| Compound | Space group | Functional | Direct contribution to the absorption coefficient at 589 nm [per μm] |
|---|---|---|---|
| YLa₃N₄ | P2/c | ML-r²SCAN shifted to the HSE06 gap | 17.8 |
| C₂₁H₁₄BrNO | P1̄ | ML-r²SCAN+rVV10 shifted to the HSE06 gap | 0.0 |
| Ge₁₄H₁₂N₂O₅ | P1̄ | ML-r²SCAN+rVV10 shifted to the HSE06 gap | 0.0 |
| Cs₂NiBr₄ | Cmmm | ML-r²SCAN+U+rVV10 shifted to the HSE06 gap | 0.0 |
| KLi₂Sc₃S₆ | C2/m | ML-r²SCAN shifted to the HSE06 gap | 0.0 |
| K₂MgCdBi₂ | P1̄ | ML-r²SCAN shifted to the HSE06 gap + spin-orbit coupling | 28.5 |
| SbOF | P21/c | ML-r²SCAN+rVV10 shifted to the HSE06 gap | 0.0 |
| Rb₂RhF₅ | P4/mmm | ML-r²SCAN shifted to the HSE06 gap | 0.0 |
| Ba₃CoMn₂O₉ | C2/m | ML-r²SCAN+U shifted to the HSE06 gap | 0.0 |
| Sb₂Te₃PIr₃ | Fmm2 | ML-r²SCAN shifted to the HSE06 gap + spin-orbit coupling | 30.1 |
| N14H14Cd | P-1 | ML-r²SCAN+rVV10 shifted to the HSE06 gap | 0.0 |
| KCu₂AsCl₆ | R3̄ | ML-r²SCAN+rVV10 shifted to the HSE06 gap | 0.0 |
| BAgOTe | P2₁2₁2₁ | ML-r²SCAN shifted to the HSE06 gap | 0.7 |
| NaTlGa₂Cl₈ | R3̄ | ML-r²SCAN+rVV10 shifted to the HSE06 gap | 0.0 |
| KNa2CeI6 | R3 | ML-r²SCAN+U shifted to the HSE06 gap | 0.0 |
| La₂CuMoO₆ | R3̄ | ML-r²SCAN+U shifted to the HSE06 gap | 21.3 |
| GdTm₃Cu₄SeO₇ | Pbam | ML-r²SCAN shifted to the HSE06 gap | 0.0 |
| Sc3VO6 | Cmc21 | ML-r²SCAN+U shifted to the HSE06 gap | 0.0 |
| Cd₃AlAs₃ | Pnma | ML-r²SCAN shifted to the HSE06 gap | 18.2 |
| Ra2AsI | R-3m | ML-r²SCAN+rVV10 shifted to the HSE06 gap | 4.8 |
| FrCuO₂ | Cmcm | ML-r²SCAN shifted to the HSE06 gap | 0.0 |
| ScIrF6 | Cm | ML-r²SCAN shifted to the HSE06 gap | 0.0 |
| Sr₂Mg₂As₂O | I4/mmm | ML-r²SCAN shifted to the HSE06 gap | 3.0 |
| Tl₂AgEuF₆ | P1̄ | ML-r²SCAN shifted to the HSE06 gap | 1.0 |